# ML estimates (not simulated directly)

ML-DFT (r2SCAN) gives tetragonal FrNbN2 (I-42d) a hole mass (in the ab plane) of 1.0 m_e.
ML-r²SCAN+rVV10 predicts that rhombohedral Cs3Tb2Br9 (R-3c) has a hole mass (in the ab plane) of 2.1 m_e.
ML-r²SCAN+rVV10 predicts that CsHBr2 (I4/mcm) has a hole mass (in the ab plane) of 2.1 m_e.
ML-DFT (r2SCAN) predicts that tetragonal Tl3Cu2CdF9 (I41/a) has a hole mass (in the ab plane) of 4 m_e.
ML-r²SCAN+rVV10 predicts that Cs2KAlCl6 (P-3m1) has a hole mass (in the ab plane) of 3 m_e.
ML-r²SCAN+rVV10 predicts that tetragonal Ag2GaAlSe4 (I-4) has a hole mass (in the ab plane) of 1.0 m_e.
ML-r²SCAN+U gives hexagonal Hg5Cr3Se12H (P63) a hole mass (in the ab plane) of 2.9 m_e.
ML-DFT (r2SCAN) predicts that tetragonal SrBiSe2F (P4/nmm) has a hole mass (in the ab plane) of 0.15 m_e.